Surrogate-model predictions

surrogate r2SCAN+rVV10 gives LaRu2(111) with a HfW2(111) overlayer a work of separation W_sep of 5.17 J/m^2. surrogate r2SCAN+rVV10 predicts that Au(111) with a TiAlN2(001) [rock salt (100)] overlayer has a work of separation W_sep of 2.14 J/m^2. surrogate r2SCAN+rVV10 gives Ni(100) with a TaSi2(0001) overlayer a work of separation W_sep of 5.3 J/m^2. surrogate r2SCAN+rVV10 gives Mg2Si(111) with a TiTe2(0001) overlayer (remark: this method failed a lab check: work of separation) a work of separation W_sep of 0.69 J/m^2. surrogate r2SCAN+rVV10 gives FeP2(001) with a NaHF2(01-12) overlayer a work of separation W_sep of 0.72 J/m^2. surrogate r2SCAN+rVV10 gives HfH2(112) with a PdGa(100) overlayer a work of separation W_sep of 2.72 J/m^2. surrogate r2SCAN+rVV10 gives Fm-3m MgO(100) on R-3c ScBO3(10-14) a work of separation W_sep of 0.76 J/m^2. surrogate r2SCAN+rVV10 gives PrBr3(11-20) with a Re(10-10) overlayer (remark: this method failed a lab check: work of separation) a work of separation W_sep of 0.7 J/m^2. surrogate r2SCAN+rVV10 predicts that Ag2BaSnS4(010) with an Ag2BaSnSe4(010) overlayer has a work of separation W_sep of 0.85 J/m^2. surrogate r2SCAN+rVV10 predicts that KF(100) with a Ge(100) overlayer has a work of separation W_sep of 0.22 J/m^2. surrogate r2SCAN+rVV10 gives YTaO4(001) with a Pd3B(001) overlayer (remark: this method failed a lab check: work of separation) a work of separation W_sep of 1.05 J/m^2. surrogate r2SCAN+rVV10 predicts that CaCl2(010) with a K(100) overlayer (remark: this method failed a lab check: work of separation) has a work of separation W_sep of 0.27 J/m^2. surrogate r2SCAN+rVV10 gives InSe(0001) (P6_3/mmc) with a PdTe2(0001) overlayer (remark: this method failed a lab check: work of separation) a work of separation W_sep of 0.32 J/m^2. surrogate r2SCAN+rVV10 predicts that Ni3Se2(10-11) with a MoN(10-10) overlayer has a work of separation W_sep of 1.78 J/m^2. surrogate r2SCAN+rVV10 gives CsPbCl3(100) with a Lu(0001) overlayer (remark: this method failed a lab check: work of separation) a work of separation W_sep of 2.43 J/m^2. surrogate r2SCAN+rVV10 predicts that HfW2(111) with a PrHg(111) overlayer has a work of separation W_sep of 3.68 J/m^2. surrogate r2SCAN+rVV10 gives SiS2(110) with an Ir(110) overlayer (remark: this method failed a lab check: work of separation) a work of separation W_sep of 1.37 J/m^2. surrogate r2SCAN+rVV10 predicts that CaZn2P2(10-11) with an AgCoO2(0001) overlayer has a work of separation W_sep of 1.62 J/m^2. surrogate r2SCAN+rVV10 predicts that Ti3Se4(10-10) with a Pd2Si(10-10) overlayer has a work of separation W_sep of 1.75 J/m^2. surrogate r2SCAN+rVV10 predicts that ZnSnAs2(101) with a Ru2B3(10-12) overlayer (remark: this method failed a lab check: work of separation) has a work of separation W_sep of 2 J/m^2. surrogate r2SCAN+rVV10 predicts that the Mo2B(101)/K(110) interface (remark: this method has passed no lab check, and failed one on pairs that react) has a work of separation W_sep of 1.11 J/m^2. surrogate r2SCAN+rVV10 predicts that Pd2Si(10-10) with a CuAl2(110) overlayer has a work of separation W_sep of 2.93 J/m^2. surrogate r2SCAN+rVV10 gives HfSiS(001) with a Ta2Se(001) overlayer a work of separation W_sep of 0.6 J/m^2. surrogate r2SCAN+rVV10 gives ZrS2(0001) with a Zr(10-10) overlayer (remark: this method failed a lab check: work of separation) a work of separation W_sep of 2.36 J/m^2.